Surrogate-model predictions for real and hypothetical materials (not simulated directly):

When RbAlH4 (210) in Pnma is calculated with ML-r²SCAN, the ionization potential is 6.75 eV.
When LuCuTe2 (01-18) in P3m1 is calculated with ML-r2SCAN+rVV10, the ionization potential is 4.81 eV.